Predictions of a model fitted to DFT for real and hypothetical materials (not simulated directly).

Mg2BiIO7 (Pc) by ML-r²SCAN => strongest infrared line 492 cm-1
RbInRh<sub>4</sub>O<sub>8</sub> (F-43m) by ML-r²SCAN => strongest infrared line 517 cm-1
Rb<sub>2</sub>Cr<sub>3</sub>Br<sub>2</sub>F<sub>6</sub> (P2<sub>1</sub>/c) by ML-r2SCAN+U and HSE06 => strongest infrared line 500 cm-1
Sr<sub>3</sub>BiAs (Pmmn) by ML-r2SCAN+rVV10 and r2SCAN => strongest infrared line 138 cm-1
LaY<sub>3</sub>Si<sub>6</sub>N<sub>8</sub>O<sub>6</sub> (P2<sub>1</sub>) by ML-r²SCAN => strongest infrared line 853 cm-1
Ba<sub>2</sub>TeO<sub>5</sub> (C2/c) by ML-r²SCAN => strongest infrared line 458 cm-1
Ba<sub>3</sub>SrFe<sub>4</sub>F<sub>20</sub> (P2<sub>1</sub>/m) by ML-r²SCAN => strongest infrared line 456 cm-1
ordered Ba<sub>0.5</sub>Ca<sub>1.5</sub>Si (Pmc2<sub>1</sub>) by ML-r²SCAN => strongest infrared line 191 cm-1